# Surrogate-model predictions for real and hypothetical materials

ML-DFT (r2SCAN) run on tetragonal CuNiZrSi2 [#119] finished: enthalpy of formation = -0.7 eV/atom
ML-r²SCAN with HSE06 band edges run on ZrNi3 on 6H-SiC(000-1) (remark: this method failed a lab check) finished: n-type Schottky barrier height = 1.1 eV
ML-r²SCAN+rVV10 run on Mn2Ag9Sn2Se11 [P21/c] finished: incompressibility = 49 GPa
ML-DFT (r2SCAN) run on Y3Ge3Si2 [Fdd2] finished: enthalpy of formation = -0.7 eV/atom